Estimates, from a fitted model

For each compound: ML-estimated E_g [eV]; ML-estimated thermal conductivity [W m⁻¹ K⁻¹]; ML-estimated Debye temperature [K]
CdSnAs0.1P1.9, 1.11, 5.3, 290
AlAg3P2, 0.86, 1.6, 240
BaZr0.96Cr0.04O3, 4.11, 5.9, 540
K2AuP5O15, 2.99, 2.5, 310
Ba0.7C2N4Sr0.3Zn, 3.94, 2.1, 310
Ho2SSe2, 2.19, 2.0, 240
GeAs2H16C6Br2, 4.09, 1.5, 200
Tb0.3Nd0.7SiTe3 (R-3, no. 148), 0.88, 0.69, 180
Al3Be2BaN5, 3.97, 5.4, 670
Cs2LiGa3Se6, 2.77, 1.0, 170
Pb0.36Zn0.04Mg0.3Sr0.3MoO4, 3.46, 1.6, 320
LaCr0.98Sc0.02O3, 3.00, 4.8, 530
Mg2AsN3 (P63mc), 4.03, 16, 660
CdDy3SiSb5, 0.52, 5.1, 220
Ca2V1.97ZnSb0.03S8, 1.54, 1.2, 300
Cu2ZnY0.2Si0.8Se4, 2.17, 1.3, 260
V4K2S11, 0.91, 1.8, 230
W0.85P0.15S4Mo, 2.02, 47, 280
InDy3S6, 2.07, 1.3, 270
Cd2V2Te7, 0.32, 0.68, 150
AsITe (C2/m, no. 12), 1.31, 1.4, 150
Ga0.05Al1.95O3, 8.48, 16, 990
Na4SiTe4, 2.24, 0.74, 160
Fe1.91P0.0377V0.0162O3, 2.23, 8, 560